Surrogate-model predictions

Q: What does surrogate r2SCAN+rVV10 give for Co2AlSi2(11-20) covered by W2C(101)?
A: The ideal work of separation is 3.82 J/m^2.

Q: What does surrogate r2SCAN+rVV10 give for CaF2(110) covered by Ac(100) (remark: this method failed a lab check: work of separation)?
A: The ideal work of separation is 0.67 J/m^2.

Task: estimate the surrogate r2SCAN+rVV10 result for PtAl(100) covered by Dy(10-10).
Answer: ideal work of separation 3.09 J/m^2

Q: What does surrogate r2SCAN+rVV10 give for PdTe2(0001) covered by LaPd3(111)?
A: The ideal work of separation is 1.82 J/m^2.

Q: What does surrogate r2SCAN+rVV10 give for Im-3m Li(110) on Pm-3m ErMg(100)?
A: The ideal work of separation is 1.43 J/m^2.

Q: What does surrogate r2SCAN+rVV10 give for Zn(0001) covered by BaMoO3(111)?
A: The ideal work of separation is 1.96 J/m^2.

Q: What does surrogate r2SCAN+rVV10 give for Fd-3m Ge(111) on Pnma GdAlO3(001)?
A: The ideal work of separation is 0.83 J/m^2.

Task: estimate the surrogate r2SCAN+rVV10 result for TiN(001) on TaN-ended TaN(10−11) (tungsten carbide structure) (remark: this method has passed no lab check, and failed one on pairs that react).
Answer: ideal work of separation 2.17 J/m^2

Q: What does surrogate r2SCAN+rVV10 give for TaB2(10-12) covered by ThGe(100)?
A: The ideal work of separation is 3.18 J/m^2.

Task: estimate the surrogate r2SCAN+rVV10 result for BaAu2O4(112) covered by ScRh3(110) (remark: this method failed a lab check: work of separation).
Answer: ideal work of separation 4.19 J/m^2

Task: estimate the surrogate r2SCAN+rVV10 result for Ag(110) covered by Zr5Te6(11-20).
Answer: ideal work of separation 1.42 J/m^2

Q: What does surrogate r2SCAN+rVV10 give for Pt2Ge(11-21) covered by ScSi(001)?
A: The ideal work of separation is 3.41 J/m^2.

Task: estimate the surrogate r2SCAN+rVV10 result for Ti2AlN(0001) covered by Gd2BiO2(101).
Answer: ideal work of separation 2.77 J/m^2

Q: What does surrogate r2SCAN+rVV10 give for MgAu(110) covered by Ga(100)?
A: The ideal work of separation is 1.58 J/m^2.

Task: estimate the surrogate r2SCAN+rVV10 result for SrF2(111) covered by K2PtS2(001).
Answer: ideal work of separation 0.25 J/m^2

Task: estimate the surrogate r2SCAN+rVV10 result for MgPd(110) covered by Pt3Si(10-1).
Answer: ideal work of separation 3.03 J/m^2

Task: estimate the surrogate r2SCAN+rVV10 result for Ba3P2O8(01-15) covered by BaMoO4(101).
Answer: ideal work of separation 0.71 J/m^2

Q: What does surrogate r2SCAN+rVV10 give for La2Zr2O7(110) covered by CdF2(110)?
A: The ideal work of separation is 1.27 J/m^2.

Q: What does surrogate r2SCAN+rVV10 give for Pnma CaTiO3(100) on P21/c LaTaO4(001)?
A: The ideal work of separation is 1.32 J/m^2.

Task: estimate the surrogate r2SCAN+rVV10 result for Pt2Si(112) covered by Mg(0001).
Answer: ideal work of separation 2.82 J/m^2

Q: What does surrogate r2SCAN+rVV10 give for the Re(0001)–B-terminated ReB2(0001) interface (remark: this method has passed no lab check, and failed one on pairs that react)?
A: The ideal work of separation is 4.93 J/m^2.

Task: estimate the surrogate r2SCAN+rVV10 result for TaSi2(10-10) covered by NiSi2(110).
Answer: ideal work of separation 2.68 J/m^2

Task: estimate the surrogate r2SCAN+rVV10 result for LaCrO3(100) covered by ScNiBi(110).
Answer: ideal work of separation 1.82 J/m^2

Task: estimate the surrogate r2SCAN+rVV10 result for CuCl(110) covered by AgScO2(01-12).
Answer: ideal work of separation 0.62 J/m^2

Q: What does surrogate r2SCAN+rVV10 give for TcP3(100) covered by Ag(110) (remark: this method failed a lab check: work of separation)?
A: The ideal work of separation is 1.62 J/m^2.

Q: What does surrogate r2SCAN+rVV10 give for P-62m Pt2Ge(10-10) on P63mc CdS(11-20) (remark: this method failed a lab check: work of separation)?
A: The ideal work of separation is 1.2 J/m^2.

Q: What does surrogate r2SCAN+rVV10 give for the Pb(001)–N-terminated tungsten carbide-structured TaN(10−12) interface (remark: this method has passed no lab check, and failed one on pairs that react)?
A: The ideal work of separation is 0.89 J/m^2.

Q: What does surrogate r2SCAN+rVV10 give for Co2AlSi2(0001) covered by Mo2GaC(0001)?
A: The ideal work of separation is 4.58 J/m^2.

Q: What does surrogate r2SCAN+rVV10 give for Zr3AlN(001) covered by YH2(111)?
A: The ideal work of separation is 1.97 J/m^2.

Q: What does surrogate r2SCAN+rVV10 give for Hf(10-10) covered by TiN(100)?
A: The ideal work of separation is 2.68 J/m^2.

Task: estimate the surrogate r2SCAN+rVV10 result for Au(100) covered by Ti3InN(110).
Answer: ideal work of separation 4.01 J/m^2

Q: What does surrogate r2SCAN+rVV10 give for ZnSnAs2(110) covered by Al(100) (remark: this method failed a lab check: work of separation)?
A: The ideal work of separation is 1.13 J/m^2.